Estimated by a model fitted to DFT

surrogate r2SCAN+rVV10 predicts that MoSe2(0001)/AgLaOS(001) has a separation work of 0.69 J/m^2.
surrogate r2SCAN+rVV10 predicts that La(111)/BeAl2O4(100) (olivine type) (remark: this method failed a lab check: a work of adhesion's change between two substrates) has an ideal work of separation (W_sep) of 2.46 J/m^2.
surrogate r2SCAN+rVV10 gives BaSnO3(110)/ZrGeTe4(010) a separation work of 0.46 J/m^2.
surrogate r2SCAN+rVV10 predicts that GaGeTe(0001)/TlI(010) has a separation work of 0.26 J/m^2.
surrogate r2SCAN+rVV10 gives Pb(001)/Al-terminated Ti2AlC(0001) (211 MAX type) (remark: this method has passed no lab check, and failed one on pairs that react) an ideal work of separation (W_sep) of 1.16 J/m^2.
surrogate r2SCAN+rVV10 predicts that P63/mmc Tl(10-11) on P-62m Pd2Si(10-10) has a separation work of 1.87 J/m^2.
surrogate r2SCAN+rVV10 gives CaZnF4(112)/CuAlS2(101) a separation work of 1.02 J/m^2.
surrogate r2SCAN+rVV10 predicts that ScAl3(100)/Zr5Ge3(10-10) has a separation work of 3.12 J/m^2.
surrogate r2SCAN+rVV10 predicts that Ti(0001)/Nb5Ge3(110) has a separation work of 4.47 J/m^2.
surrogate r2SCAN+rVV10 gives NbIr(100)/ZrNi3(10-11) a separation work of 4.98 J/m^2.
surrogate r2SCAN+rVV10 predicts that Pnma SrRuO3(010) on P63/mcm Zr5Ge3(10-10) has a separation work of 4.83 J/m^2.
surrogate r2SCAN+rVV10 gives BaCu2O2(001)/Rb2HgO2(001) a separation work of 1.03 J/m^2.